Machine-learning estimates, not calculations

Crystal & Space group & Case & Theory & Remark & Result \\
\hline
wurtzite GaN & - & complex of F on the N site and a Nb atom occupying a Ga site & ML-estimated HSE06 & shallow levels aren't counted & transition level for +4/+3 relative to the VBM 1.14 eV \\
HfO2 & Pca21 & Cr atom at an interstitial site next to interstitial O & surrogate HSE06 & shallow levels aren't counted & +3/+2 charge-state transition energy above the VBM 1.41 eV \\
HfZrO4 & Pc & nearest-neighbor pair of tantalum substituting for hafnium and substitutional lithium on the hafnium sublattice, an ordered alloy & surrogate HSE06 & shallow levels aren't counted & transition level for +2/+1 relative to the VBM 0.49 eV \\
α-Al2O3 & - & 1NN complex of Be at a site normally held by Al with a single Ca atom replacing Al & estimated HSE06 & shallow levels aren't counted & +1/0 level, VBM-referenced 0.92 eV \\
alpha-quartz SiO2 & P3221 & Nb substituting for Si in the first coordination shell of an interstitial N atom & estimated HSE06 & shallow levels aren't counted & transition level above valence band (-1/-2) 7.18 eV \\
ZrSiO4 & I41/amd & N_O substitutional defect adjacent to the W_Zr substitutional defect & estimated HSE06 & shallow levels aren't counted & thermodynamic charge transition level (0/-1) from the valence band 4.72 eV \\
orthorhombic Si2N2O & - & nearest-neighbour configuration of substitutional In on the Si site and substitutional P on the Si site & ML-predicted HSE06 & shallow levels aren't counted & 0/-2 level relative to the VBM 5.27 eV \\
2H-WSe2 & - & interstitial Cr next to interstitial F & estimated HSE06 & shallow levels aren't counted & transition level above valence band (+1/0) 1.1 eV \\
ceria (CeO2) & Fm-3m & C occupying one O site immediately neighbouring Y occupying one Ce site & ML-estimated HSE06 & shallow levels aren't counted & ε(-2/-3) above the valence band maximum 3.07 eV \\
zinc-blende AlAs & F-43m & interstitial Fe next to interstitial Ni & ML-HSE06 & shallow levels aren't counted & ε(+2/+1) referenced to the valence band edge 0.29 eV \\
bixbyite In2O3 & Ia-3 & Fe on In's site next to Li on In's site & ML-predicted HSE06 & shallow levels aren't counted & position of the +2/+1 level above the VBM 0.19 eV \\
silicon & - & K substituting for Si adjacent to the N-on-Si substitution & ML-HSE06 & shallow levels aren't counted & transition level above valence band (0/-1) 0.67 eV \\
rutile SnO2 & - & F_O-Mn_i complex & estimated HSE06 & shallow levels aren't counted & thermodynamic charge transition level (+4/+3) from the valence band 0.86 eV \\
β-Ga2O3 & - & Cl on O's site next to interstitial C & surrogate HSE06 & shallow levels aren't counted & +3/+2 charge-state transition energy above the VBM 2.11 eV \\
zinc-blende GaP & - & Mo substituting for Ga in the first coordination shell of the V_P defect & ML-HSE06 & shallow levels aren't counted & thermodynamic 0/-1 level above the valence band 1.16 eV \\
2H-MoS2 & P63/mmc & complex of Ti on the Mo site and an extra, interstitial Li atom & ML-estimated HSE06 & shallow levels aren't counted & transition level above valence band (0/-1) 0.19 eV \\
wurtzite AlN & - & In on Al's site next to a vacancy of N & surrogate HSE06 & shallow levels aren't counted & thermodynamic +1/0 level above the valence band 3.9 eV \\
rhombohedral LaAlO$_{3}$ & - & interstitial vanadium adjacent to interstitial Li & ML-predicted HSE06 & shallow levels aren't counted & transition level ε(+2/+3) measured from the VBM 3.2 eV \\
crystalline InGaZnO4, with Ga and Zn ordered in rows & - & Sr_In substitutional defect with Te substituting for O as its nearest neighbour & ML-estimated HSE06 & shallow levels aren't counted & transition level for +3/+1 relative to the VBM 0.85 eV \\
hexagonal GeO2 & - & interstitial Cl directly beside Ti occupying one Ge site & ML-estimated HSE06 & shallow levels aren't counted & E(+1/0) − E_VBM 3.35 eV \\
bixbyite Sc2O3 & - & first-neighbour pair formed by a single C atom replacing O and one Mn atom in an interstitial position & ML-predicted HSE06 & shallow levels aren't counted & ε(+1/0) referenced to the valence band edge 3.15 eV \\
monoclinic ZrO2 & - & single C atom replacing Zr adjacent to a single Fe atom replacing Zr & ML-estimated HSE06 & shallow levels aren't counted & ε(0/-1) referenced to the valence band edge 1.42 eV \\
h-BN & - & single N atom replacing B and the Co_i defect on neighbouring sites & ML-predicted HSE06 & shallow levels aren't counted & ε(0/-1) referenced to the valence band edge 4.76 eV \\
zinc-blende CdTe & F-43m & Zr_Cd-V_Cd pair & surrogate HSE06 & shallow levels aren't counted & transition level above valence band (+2/0) 0.11 eV \\